Q: What does ML-r2SCAN+rVV10 give for CuAu(101) deposited on Sc-terminated ScB$_{2}$(11$\bar{2}$1) (aluminium diboride type) (remark: this method failed a lab check)?
A: The reversible work per unit area to separate the interface into two free surfaces is 2.48 J m-2.

Task: estimate the ML-r2SCAN+rVV10 result for Al$_{3}$Sc(111) deposited on BaO(001) (rock salt type) (remark: this method failed a lab check).
Answer: reversible work per unit area to separate the interface into two free surfaces 0.98 J m-2

Task: estimate the ML-r2SCAN+rVV10 result for Fe(110) on BeAl2O4(101) (olivine structure) (remark: this method failed a lab check).
Answer: reversible work per unit area to separate the interface into two free surfaces 1.74 J m-2

Q: What does ML-r2SCAN+rVV10 give for In(101) on O-ended PdCoO2(0001) (delafossite structure) (remark: this method failed a lab check)?
A: The reversible work per unit area to separate the interface into two free surfaces is 2.55 J m-2.

Q: What does ML-r2SCAN+rVV10 give for V(110) deposited on Mo$_{2}$C(111) (ζ-Fe2N type) (remark: this method failed a lab check)?
A: The reversible work per unit area to separate the interface into two free surfaces is 4.75 J m-2.

Q: What does ML-r2SCAN+rVV10 give for CuAu(101) on Hf-ended SrHfO3(101) (orthorhombic perovskite structure) (remark: this method failed a lab check)?
A: The reversible work per unit area to separate the interface into two free surfaces is 1.19 J m-2.

Q: What does ML-r2SCAN+rVV10 give for In(101) deposited on N-terminated Ta$_{2}$N($\bar{1}$2$\bar{1}$1) (ε-Fe2N type) (remark: this method failed a lab check)?
A: The reversible work per unit area to separate the interface into two free surfaces is 1.88 J m-2.

Q: What does ML-r2SCAN+rVV10 give for CuPd(110) deposited on SnO$_{2}$(100) (rutile type) (remark: this method failed a lab check)?
A: The reversible work per unit area to separate the interface into two free surfaces is 1.37 J m-2.

Task: estimate the ML-r2SCAN+rVV10 result for Mg(0001) deposited on AlN(10$\bar{1}$0) (wurtzite type) (remark: this method failed a lab check).
Answer: reversible work per unit area to separate the interface into two free surfaces 1.52 J m-2

Task: estimate the ML-r2SCAN+rVV10 result for Ir(001) deposited on Mo$_{2}$C(101) (ζ-Fe2N type) (remark: this method failed a lab check).
Answer: reversible work per unit area to separate the interface into two free surfaces 5.03 J m-2

Q: What does ML-r2SCAN+rVV10 give for Rh(111) deposited on LiYF$_{4}$(112) (scheelite type) (remark: this method failed a lab check)?
A: The reversible work per unit area to separate the interface into two free surfaces is 0.58 J m-2.

Task: estimate the ML-r2SCAN+rVV10 result for Sb(0001) deposited on AlF$_{3}$(10$\bar{1}$0) (rhombohedral trifluoride type) (remark: this method failed a lab check).
Answer: reversible work per unit area to separate the interface into two free surfaces 0.19 J m-2